compound  functional  remark  work of separation W_sep [J/m^2]
tantalum(110) bonded to N-terminated ε-Fe2N-type ditantalum nitride (−12−11)  ML-r2SCAN+rVV10  this method failed a lab check  4.45
NiAl(110) on BaO-ended BaTiO3(001) (cubic perovskite structure)  ML-r2SCAN+rVV10  this method failed a lab check  0.82
titanium nitride (001) bonded to ThH2-type diplatinum silicide (112)  ML-r2SCAN+rVV10  this method failed a lab check  1.92
strontium(111) bonded to Ti-terminated orthorhombic perovskite-type calcium titanate (010)  ML-r2SCAN+rVV10  this method failed a lab check  1.82